A fitted model's guesses for materials that may not exist (not simulated directly):

Li2Hg2PoO6 (R-3, no. 148) by ML-r2SCAN+SOC -> valence-band spin splitting 0.00 meV
V5H7N3OS2 (P1, no. 1) by ML-r2SCAN+rVV10 -> elastic stiffness constant C66 41.4 GPa
SrNiSn6 (R-3m, no. 166) by ML-r²SCAN -> Pugh's ductility index (B/G) 2.76
Y2Al2Zn3Sb4Pd6 (Cm) by ML-r²SCAN -> vF,rms 5.32 ×10⁵ m/s
K3Al2ZnH3F15 (P-1) by ML-r2SCAN+U+rVV10 -> vibrational free energy F_vib at T = 200 K 64.0 meV per atom
Sc4ZrCu (P4/mmm) by ML-r²SCAN -> mean acoustic wave velocity 3.17 km/s
La3GaTeS (P6/mmm, no. 191) by ML-r2SCAN+rVV10 -> universal anisotropy factor AU 1.11
Nb2CuGa5 (P-4m2) by ML-r²SCAN -> optical reflectivity R at 633 nm 49.0 %